Estimates, from a fitted model

For each compound: ML-estimated c lattice parameter [nm]; ML-estimated polycrystalline bulk modulus [GPa]; ML-estimated volume per atom [Å³ per atom]; ML-estimated enthalpy of formation ΔH_f [eV/atom]
tetragonal Cu2V2SrO8 (space group I-42d, no. 122) is 0.87 66 12.86 -2.15
hexagonal SeSSb (space group P63/mmc, no. 194) is 1.09 27.6 25.3 -0.24
rhombohedral Ba0.9O8Sr2.1V2 (space group R-3m, no. 166) is 2.03 77 14.63 -3.08
rhombohedral IrNaBr6 (space group R-3, no. 148) is 1.70 12.8 29.4 -0.67
Cs3FeCl5 (space group I4/mcm) is 1.27 15.8 33.7 -1.95
PrNi4B4 (space group I41/acd) is 1.00 182 10.80 -0.43
tetragonal PbPt2La2 (space group P4/mbm, no. 127) is 0.392 84 24.9 -1.03
hexagonal Fe2.25Mn0.9Sn0.75Sb0.1 (space group P63/mmc, no. 194) is 0.58 106 13.82 -0.06
NaEuAs (space group P-62m) is 0.63 37.2 27.0 -1.07
hexagonal TbBa3C2O9 (space group P63/mmc, no. 194) is 1.12 73 15.08 -2.86
rhombohedral Cr2CoTl2O8 (space group R-3m, no. 166) is 1.23 66 14.61 -1.56
Cs2BaV4O12 (space group P4/mmm) is 0.74 40.3 18.68 -2.58
YbCuP2 (space group P4/nmm) is 0.97 104 16.40 -0.87
tetragonal F6K2Mo (space group P42/mnm, no. 136) is 0.67 26.9 16.03 -2.93
Zr0.5Hf0.5Br3.1 (space group P63/mcm) is 0.84 17.3 31.6 -1.59
HfP2Ag2 (space group P-3m1) is 0.73 100 18.03 -0.53
tetragonal C2Ni3S2O2 (space group I4/mmm, no. 139) is 0.91 69 13.37 -0.51
rhombohedral Sr2K2C3O9 (space group R3, no. 146) is 1.15 42.6 14.49 -2.30
PrCoMg5 (space group P4/mmm) is 0.65 48.2 22.2 -0.11
hexagonal FeSb3Se6 (space group P6322, no. 182) is 1.14 33.3 25.4 -0.28
Ga1.72Ge0.247Ti0.013S3 (space group P-3m1) is 1.07 43.4 21.7 -0.87
hexagonal CuTbSb (space group P-62m, no. 189) is 0.66 75 21.8 -0.78
hexagonal EuAsPt4 (space group P6/mmm, no. 191) is 0.57 149 18.24 -0.68
MgPrNi (space group P-62m) is 0.373 53 22.1 -0.25
hexagonal YNd2 (space group P6222, no. 180) is 1.30 36.1 33.5 -0.06
hexagonal Zn3BSbO7 (space group P-6, no. 174) is 0.65 123 11.10 -1.95
tetragonal YFe1.14Mn0.86Si2 (space group I4/mmm, no. 139) is 0.97 120 15.47 -0.62
rhombohedral Cr1.95Ga0.05O3 (space group R-3c, no. 167) is 1.63 231 9.62 -2.35
Rb3NaGeO4 (space group I41/a) is 0.89 38.5 19.02 -1.91
trigonal Pb2Al2Tb (space group P-3m1, no. 164) is 0.85 60 25.3 -0.33
Cu4OF6 (space group P63mc) is 0.69 72 11.51 -1.66
tetragonal AlNd2Si2 (space group P4/mbm, no. 127) is 0.51 81 22.1 -0.77